Throughout this document, values are a machine-learned model's estimates of what the named functional would produce, not calculations or measurements. Some random noise has been added.

[ML-predicted r2SCAN+rVV10] The interfacial work of separation (both surfaces relaxed, impurity retained by the one that binds it more strongly) for the Pd(001)/VB(101) (CrB structure) boundary decorated with H at an areal density of 10.4 nm^-2 (remark: this method has passed no lab check, and failed one on pairs that react) is 3.4 J/m2.
For a system consisting of the defect in Ge (Fd-3m) made by adding a single Zr interstitial to a cluster of four Bi substituted next to a vacancy, the ML-predicted HSE06 interstitial binding energy (relative to the existing neutral cluster and a distant neutral interstitial, positive if bound) is 0.79 eV.
For the neutral-pair binding energy (positive when the pair is more stable than its separate neutral parts) for one Zr atom in an interstitial position directly beside a single Cl atom replacing Ge in germanium, the ML-predicted HSE06 value is 2.3 eV.
In the case of one Au atom in an interstitial position at the boundary between Si(001) and a film of ZrIr2 (remark: an idealized interface), the bulk-to-interface segregation energy from ML-predicted r2SCAN is -2.25 eV.
ML-predicted r2SCAN | N on a host lattice site in the interfacial region of CaPb3/Si(001) (remark: an idealized interface) | segregation energy (dopant energy at the best interface site minus that inside the semiconductor) | -2.26 eV
This section concerns a single S interstitial with interstitial B as its nearest neighbour in BN (F-43m), whose defect-pair binding energy (all species neutral, positive for attraction) in ML-predicted HSE06 is about 4.47 eV.
Q: What is the ML-predicted HSE06 interstitial trapping energy (energy before capture minus energy after, neutral charge states throughout) for a single Mn interstitial held at a monovacancy with two N substituted in its first shell in silicon? A: 2.1 eV.
Property: incremental interstitial binding energy; system: germanium containing interstitial Fe attached to the vacancy-dopant cluster AlV (remark: all defects neutral); ML-predicted HSE06 value: 2.9 eV.
Going by ML-predicted r2SCAN, the segregation energy per dopant atom for Sb on the Si sublattice at the junction of ScGe and Si(110) (remark: an idealized interface) should be -1.1 eV.
Going by ML-predicted HSE06, the defect-pair binding energy (all species neutral, positive for attraction) for zinc-blende ZnSe with the Zn vacancy sitting right next to W substituting for Zn should be about 3.2 eV.
This section concerns Tl(0001) bonded to MgF2(101) (rutile structure) with 1.1e15 atoms/cm² of Mn in between (remark: not checked against measurements), whose relaxed separation work (lower of the values for leaving the impurity on the film or on the substrate) in ML-predicted r2SCAN is 0.2 J/m².
ML-predicted r2SCAN | substitutional Ge on the Si site at the interface of Si(001) with an overlayer of Cr3Si (remark: an idealized interface) | interfacial dopant segregation energy | 0.0 eV
If ML-predicted HSE06 is used for a defect pair in SiGe (F-43m) with substitutional Mg on the Ge site next to As on the Ge sublattice, the resulting pair binding energy (energy of the isolated neutral defects minus that of the neutral pair) is about 1.43 eV.
The ML-predicted r2SCAN value of the segregation energy for Li at an interstitial site where Zr2Cu meets Si(111) (remark: an idealized interface) is -0.7 eV.
Note on an interface between HfN and Si(110) containing a substitutional Zn atom (remark: an idealized interface): segregation energy per atom (most stable interface position minus a position inside the semiconductor) with ML-predicted r2SCAN is -1.4 eV.
Within ML-predicted HSE06, the neutral-state binding energy for Br occupying one Ge site immediately neighbouring a single Sb atom replacing Ge in germanium comes to about 1.45 eV.
